A fitted model's guesses for known or invented materials (not first-principles results)

With ML-r2SCAN+rVV10, we obtain for BiCu₂Ba₅Sb₅ (I4mm) a DOS at the Fermi level of 0.149 per eV per atom. Calculations on Zr3Tl6Ge2PbS12 (P21/c) with ML-r2SCAN+rVV10 yield a longitudinal elastic wave velocity (vl) of 3.20 km s⁻¹.